| crystal | functional | unrelaxed separation energy per unit area [J/m^2] |
|---|---|---|
| nickel ditelluride–ML tin monosulfide interface | ML-r2SCAN+rVV10 | 0.4 |
| monolayer ZrSe3 on PtTe | ML-r2SCAN+rVV10 | 0.3 |
| silver(111)–ML germanium monosulfide interface | ML-r2SCAN+rVV10 | 0.8 |
| lead(100)–ML bismuth selenide interface | ML-r2SCAN+rVV10 | 0.4 |
| Td-WTe<sub>2</sub>–ML MoSi<sub>2</sub>N<sub>4</sub> interface | ML-r2SCAN+rVV10 | 0.3 |
| graphite–ML tin monoxide interface | ML-r2SCAN+rVV10 | 0.2 |
| monolayer SnS on In(101) | ML-r2SCAN+rVV10 | 0.5 |
| iridium oxide (110)–ML α-In<sub>2</sub>Se<sub>3</sub> (tetrahedral indium down) interface | ML-r2SCAN+rVV10 | 1.1 |
| gold(111)–ML bismuth oxybromide interface | ML-r2SCAN+rVV10 | 0.4 |
| arsenic(0001)–ML bismuth telluride interface | ML-r2SCAN+rVV10 | 0.3 |
| silver(110)–ML tin diselenide interface | ML-r2SCAN+rVV10 | 1.1 |
| zinc(10-10)–ML palladium disulfide interface | ML-r2SCAN+rVV10 | 0.4 |
| platinum ditelluride–ML germanium monosulfide interface | ML-r2SCAN+rVV10 | 0.3 |
| ruthenium(11-20)–ML tin disulfide interface | ML-r2SCAN+rVV10 | 7.4 |
| molybdenum disilicide (110)–ML palladium diselenide interface | ML-r2SCAN+rVV10 | 2.1 |
| Cu<sub>3</sub>Au(111)–ML tungsten disulfide interface | ML-r2SCAN+rVV10 | 0.7 |